Surrogate-model predictions for materials that may not exist

- ScAu (space group Pnma): ML-DFT-r2SCAN resistivity times mean free path along worst axis 23.5 ×10⁻¹⁶ Ω m²